Estimated by a model fitted to DFT

Interstitial Cr carrying total charge +1 in ZnSe (zinc-blende) was studied in ML-estimated r2SCAN, where its migration enthalpy equals 0.46 eV.
The Mg_Zn-O_Te pair in ZnTe (F-43m) was studied in surrogate HSE06, where its binding energy evaluated at the conduction band's bottom equals 0.55 eV.
Within ML-r2SCAN, Ge in interstitial configuration, q = -2 in ZrO2 (P21/c) (monoclinic) is found to have a migration barrier of 1.86 eV.
Within surrogate r2SCAN, Ge interstitial with charge +2 in BeO (wurtzite) is found to have a hopping barrier for long-range diffusion of 1.38 eV.
Within ML-predicted HSE06, the Re-on-Al substitution directly beside an empty Al lattice site in α-Al2O3 (R-3c) (remark: shallow levels aren't counted) is found to have a E(+1/0) − E_VBM of 1.59 eV.
Within estimated HSE06, the nearest-neighbour configuration of substitutional Ca on the B site and Cu at an interstitial site in zinc-blende BAs (remark: shallow levels aren't counted) is found to have a +1/0 ionization level above the VBM of 0.18 eV.
A single Sn atom replacing Zn paired with one Ga atom in place of a host O atom at nearest-neighbour distance in wurtzite ZnO (P63mc) was studied in surrogate HSE06 (remark: shallow levels aren't counted), where its transition level above valence band (+5/+3) equals 0.21 eV.
The Mg_Ga-W_Ga complex in zinc-blende GaAs (F-43m) was studied in ML-estimated HSE06 (remark: shallow levels aren't counted), where its +1/0 ionization level above the VBM equals 0.66 eV.
Within ML-predicted HSE06, the first-neighbour pair formed by a single Cd atom replacing Sc and an extra Co atom between lattice sites in cubic Sc2O3 (Ia-3) is found to have a binding energy associated with Cd_Sc(-1) + Co_i(-1) → Cd_Sc–Co_i(-2) of 0.16 eV.
Within surrogate HSE06, a complex of Zr at a site normally held by W and an interstitial Cu atom at nearest-neighbour separation in 2H-WSe2 (remark: shallow levels aren't counted) is found to have a ε(0/-1) − E_V of 0.17 eV.
Within ML-HSE06, Ta on Hf's site next to interstitial C in monoclinic HfO2 is found to have a neutral-state association energy of 1.69 eV.
The Be_Ga-Sc_Ga complex in beta-Ga2O3 (C2/m) was studied in ML-predicted HSE06 (remark: shallow levels aren't counted), where its ε(+1/0) referenced to the valence band edge equals 0.61 eV.
Interstitial F next to interstitial Na in cubic BN was studied in ML-predicted HSE06 (remark: shallow levels aren't counted), where its thermodynamic charge transition level (+2/+1) from the valence band equals 0.27 eV.
Mo occupying one Si site and B substituting for Si on neighbouring sites in silicon was studied in ML-estimated HSE06 (remark: shallow levels aren't counted), where its transition level for +1/0 relative to the VBM equals 0.85 eV.
Within ML-HSE06, one Pt atom in place of a host Ge atom with Sn substituting for Ge as its nearest neighbour in germanium is found to have an energy gain upon Pt_Ge(+1) + Sn_Ge(0) → Pt_Ge–Sn_Ge(+1) of 0.14 eV.
Within ML-predicted HSE06, Ga on Si's site next to Li on Si's site in alpha-quartz SiO2 (P3221) (remark: shallow levels aren't counted) is found to have a ε(-2/-3) above the valence band maximum of 4.68 eV.
Within surrogate HSE06, the B_C-Se_C complex in C (Fd-3m) is found to have a pair binding energy at total charge 0 of 1.67 eV.
Sb on Ga's site next to interstitial Li in crystalline InGaZnO4, with Ga and Zn ordered in rows was studied in estimated HSE06 (remark: shallow levels aren't counted), where its ε(+3/+1) − E_V equals 2.91 eV.
Within estimated r2SCAN, Zr(i), q = +2 in fluorite CaF2 is found to have an energy barrier for diffusion (excluding formation) of 1.89 eV.
Substitutional manganese on the yttrium sublattice next to a hydrogen atom at an interstitial site in C-type Y2O3 was studied in ML-HSE06, where its binding energy associated with Mn_Y(-1) + H_i(+1) → Mn_Y–H_i(0) equals 0.79 eV.
Within ML-predicted HSE06, Al on C's site next to Re on Si's site in 3C-SiC (remark: shallow levels aren't counted) is found to have a +1/0 ionization level above the VBM of 1.64 eV.
C atom at an interstitial site in charge state 0 in YOF (rhombohedral) was studied in estimated HSE06, where its migration barrier equals 2.2 eV.
Within surrogate HSE06, the Ca_Hf-Be_i pair in HfZrO4 (Pc) (an ordered alloy) is found to have a pair binding energy for a Fermi level at the host's own trapped hole's level of 0.39 eV.
Within ML-predicted HSE06, Mo in interstitial configuration in the +1 charge state in AlAs (zinc-blende) is found to have an activation energy for migration of 1.66 eV.